# A fitted model's guesses for possibly hypothetical materials (not simulated directly)

Compound	Space group	Theory	Remark	Result
HgZn4Te5	P3m1	ML-r2SCAN	-	cohesive energy 2.25 eV atom⁻¹
YPd3/c-BN(110) interface	-	ML-r²SCAN with HSE06 band edges	this method failed a lab check	hole injection barrier 3.26 eV